Estimated by a model fitted to DFT

formula & theory & work of separation [J/m²] \\
\hline
Ni$_{3}$Sn$_{4}$(001) (C2/m) with a Nb$_{3}$B$_{2}$(100) (P4/mbm) overlayer & ML-r²SCAN+rVV10 & 3.71 \\